The following values are all machine-learning estimates of the named functional's results, rather than calculations or measurements. Some random noise has been added.

Note on an interface between Ca and Si(111) containing C occupying one Si site (remark: an idealized interface): segregation energy (minimum dopant energy over interface sites minus its energy within the semiconductor) with ML-predicted r2SCAN is -0.21 eV.
For one Zn atom in an interstitial position adjacent to Re at a site normally held by B in bulk hexagonal BN, we find the ML-predicted HSE06 pair binding energy (neutral charge states, negative if unbound) to be about 3.49 eV.
Within the ML-predicted r2SCAN approximation, the dopant segregation energy (positive if the dopant prefers the semiconductor interior to every interface site) for an extra Zn atom between lattice sites at the junction of Er (hcp) and Si(111) (remark: an idealized interface) takes the value about -2.77 eV.
The ML-predicted r2SCAN result for the relaxed film-substrate work of separation of the Bi(0001)/MnP-type NiGe(011) stack with F impurities at 9.8e14 cm⁻² between the layers (remark: not checked against measurements) is about 0.4 J/m2.
If ML-predicted HSE06 is used for a complex of an extra Pt atom between lattice sites and As on the Ge sublattice at nearest-neighbour separation in Ge (Fd-3m) (remark: all defects neutral), the resulting defect-defect binding energy is 0.3 eV.
Question: For Pd(111) on WC-ended ζ-Fe2N-type W2C(110) with 12.5 Zr atoms per square nanometre trapped beneath the film (remark: this method has passed no lab check, and failed one on pairs that react), what is the work of separation in ML-predicted r2SCAN+rVV10? Answer: 5.1 J/m2.
Method: ML-predicted r2SCAN; property: segregation energy (minimum dopant energy over interface sites minus its energy within the semiconductor); structure: substitutional Mg at the interface of YGe on Si(001) (remark: an idealized interface); value: -2.66 eV.
Note that the ML-predicted HSE06 binding energy (energy released when two neutral defects form a neutral pair) for a defect pair in SiGe with an interstitial Co atom next to a single Cu interstitial is 0.85 eV.
If ML-predicted HSE06 is used for zinc-blende ZnTe with Pd at an interstitial site sitting right next to Mo substituting for Zn, the resulting pair dissociation energy (energy needed to split the neutral pair into isolated neutral defects) is 0.79 eV.
The pair dissociation energy (energy needed to split the neutral pair into isolated neutral defects) obtained with ML-predicted HSE06 for the Hf_i defect and the Cu_Ge substitutional defect on neighbouring sites in SiGe, ordered as zinc blende (the real alloy is random) is 2.4 eV.
When the Mo_i defect immediately neighbouring one As atom in place of a host N atom in cubic BN is treated with ML-predicted HSE06, the pair binding energy (energy of the isolated neutral defects minus that of the neutral pair) is about 0.6 eV.
